Estimates from a network trained on simulations

When the (0 1 1) surface plane of NiAu2F8 in P21/c (from the bulk band edges) is calculated with ML-DFT-HSE06, the E_vac − E_VBM is 10.67 eV.

We ran ML-r2SCAN+rVV10 on MgCd2P2 in Imm2 and found that its predicted VBM–CBM gap is 0.86 eV.

When a CaSi contact to β-Ga2O3 (010) is calculated with ML-DFT-r2SCAN, the areal energy density of the interface is -1.54 J m⁻².

When CuScSnS3 in Cmc21 is calculated with ML-DFT-r2SCAN, the effective mass (holes) is 1.06 m_0.

When NaLiNpBeTe4 in P21/m is calculated with ML-r2SCAN+rVV10, the electron band mass is 7.4 m_0.

When LaBiAl2S6 in R-3 is calculated with ML-DFT-HSE06, the predicted VBM–CBM gap is 2.91 eV.

We ran ML-r2SCAN+rVV10 with HSE06 band edges on Fm-3m CdF2(110) on R-3m Sb2Te3(0001) and found that its Ev(CdF2) - Ev(Sb2Te3) is -3.81 eV.

We ran ML-r2SCAN+D3 on amorphous Te-As-Se-Sn (19 at.% As, 15 at.% Se and 7 at.% Sn, balance Te) (remark: a learned potential made the glass) and found that its formation energy per atom is 0.05 eV atom⁻¹.

We ran ML-HSE06 with spin-orbit coupling where it matters, over all directions on MgSiN2 in Pna21 (carriers: electrons) and found that its electron band mass is 0.37 m_0.

When amorphous Y41Al34Hf25 oxide is calculated with ML-r2SCAN+rVV10 (remark: a learned potential made the glass), the formation energy per atom is -3.63 eV atom⁻¹.

We ran ML-G0W0 with spin-orbit coupling on Sr2TiO4 in P21/c and found that its predicted VBM–CBM gap is 6.68 eV.

We ran ML-DFT-r2SCAN on the (010) surface of La7Al21Ir2Pt in Pm and found that its surface energy σ is 1.22 J m⁻².

When a single lanthanum impurity atom in Nb in Im-3m is calculated with ML-DFT-r2SCAN, the dissolution energy from the elemental solute is 2.02 eV.

When the (301) surface of BiNi2VO6 in Pnma (from the bulk band edges) is calculated with ML-DFT-HSE06, the E_vac − E_VBM is 7.24 eV.

We ran ML-r2SCAN with HSE06 band edges on a cesium-on-barium substitution in BaCrO4 in I41/a (in the growth that favours it most) (remark: further charges may be stable) and found that its defect formation energy with EF halfway between the VBM and CBM is 1.09 eV.

When H in Ti at 900 K is calculated with ML-DFT-r2SCAN, the free energy of grain boundary segregation is 0.01 eV.

We ran ML-DD-RSH-CAM on an actinium-on-tantalum antisite in Ac3TaNb2BiO14 in P-1 (remark: further charges may be stable) and found that its (+1/0) defect level above the top of the valence band is 0.98 eV.

When cubic Ca (111) on tetragonal ZnSb2O6 (100) is calculated with ML-r2SCAN+rVV10 with HSE06 band edges (remark: this method failed a lab check), the Schottky barrier to the conduction band is -0.62 eV.

We ran ML-r2SCAN+rVV10 on amorphous Ti91Al9 oxynitride with 81% N (remark: a learned potential made the glass) and found that its elastic modulus (E) is 177 GPa.

We ran ML-DFT-r2SCAN on CsH2PO4 in Fdd2 and found that its effective mass (holes) is 15.1 m_0.

When K2Pb4Se7 in P-1 is calculated with ML-DFT-r2SCAN, the effective mass (holes) is 1.18 m_0.

When K2CuSb in Cmcm is calculated with ML-r2SCAN+rVV10, the electron band mass is 0.43 m_0.

When an oxygen-on-selenium substitution in Te2Se in P63mc is calculated with ML-r2SCAN+rVV10 with HSE06 band edges (remark: further charges may be stable), the (0/-1) defect level above the top of the valence band is 0.78 eV.

We ran ML-DFT-r2SCAN on NbCuGeSi in P4/nmm and found that its electron-phonon resistivity at 300 K is 22.3 μΩ cm.